Estimated by a model fitted to DFT

Task: estimate the ML-DFT-r2SCAN result for the N–vacancy pair moving on the S sublattice in zinc-blende ZnS (singly positive).
Answer: migration barrier 1.96 eV

Q: What does estimated DFT-r2SCAN give for the Ca–vacancy pair moving on the Ga sublattice in zinc-blende gallium phosphide (net charge -4)?
A: The migration barrier is 2.18 eV.

Task: estimate the ML-predicted DFT-r2SCAN result for Ag(i) migration in tetragonal zirconia (doubly positive).
Answer: migration barrier 1.82 eV

Task: estimate the ML-DFT-HSE06 result for Fe(i) migration in rhombohedral lithium tantalate (triply positive).
Answer: migration barrier 1.8 eV

Q: What does ML-estimated DFT-r2SCAN give for As migration by the vacancy mechanism in TiO2 (I41/amd) (anatase, on O's site, paired with a vacancy of O, charge +1)?
A: The migration barrier is 2.29 eV.

Task: estimate the ML-DFT-HSE06 result for the Br–vacancy pair moving on the O sublattice in bixbyite indium oxide (triply positive).
Answer: migration barrier 2.18 eV

Task: estimate the ML-estimated DFT-HSE06 result for Co(i) migration in wurtzite aluminum nitride (triply positive).
Answer: migration barrier 2.91 eV

Task: estimate the ML-predicted DFT-r2SCAN result for C(i) migration in rutile tin dioxide (net charge 0).
Answer: migration barrier 1.51 eV

Q: What does surrogate DFT-r2SCAN give for Mg(i) migration in 3C-silicon carbide (doubly positive)?
A: The migration barrier is 2.51 eV.

Q: What does ML-estimated DFT-r2SCAN give for the Zr–vacancy pair moving on the Pt sublattice in fcc platinum?
A: The migration barrier is 1.62 eV.